Machine-learning estimates, not calculations

ML-r2SCAN+rVV10 predicts that a film of HoTe(100) on SrSe(100) (remark: this method failed a lab check: work of separation) has a work of separation of 0.9 J/m².
ML-r2SCAN+rVV10 gives a film of Ti3Se4(10-10) on Tm2O2S(0001) (remark: this method failed a lab check: work of separation) a work of separation of 1.4 J/m².
ML-r2SCAN+rVV10 gives Fd-3m LuRh2(110) on I4/mmm Ba2ZrO4(110) (remark: this method failed a lab check: work of separation) a work of separation of 1.6 J/m².
ML-r2SCAN+rVV10 gives a film of SrPd5(0001) on MgH2(101) (remark: this method failed a lab check: work of separation) a work of separation of 2.8 J/m².
ML-r2SCAN+rVV10 gives a film of YB4(001) on MgTe2(100) (remark: this method failed a lab check: work of separation) a work of separation of 2.2 J/m².
ML-r2SCAN+rVV10 gives P63/mmc MoTe2(0001) on R-3m B6As(01-12) a work of separation of 0.5 J/m².
ML-r2SCAN+rVV10 gives Cu(001) bonded to corundum-structured In2O3(0001) (remark: this method failed a lab check: a work of adhesion's change between two substrates) a work of separation of 1.4 J/m².
ML-r2SCAN+rVV10 gives a film of SrSnO3(010) on Mg3NF3(100) a work of separation of 3.2 J/m².